ML-r²SCAN+U gives IrMg6O8 in Fm-3m, no. 225 (at 300 K) a κL (isotopically pure) of 9.9 W/mK. ML-r²SCAN predicts that I5N3Sr6Zn in P1, no. 1 (at 300 K) has a κL (isotopically pure) of 0.75 W/mK. ML-r²SCAN gives Ga2O7Zn4 in P63/mmc, no. 194 (at 300 K) a κL (isotopically pure) of 17.6 W/mK. ML-r²SCAN predicts that BaHfO9Si3 in P-6c2, no. 188 has an isotropic average of the lattice thermal conductivity tensor at 300 K without isotopic disorder (phonon Boltzmann equation, r2SCAN meta-GGA) of 2.87 W/mK.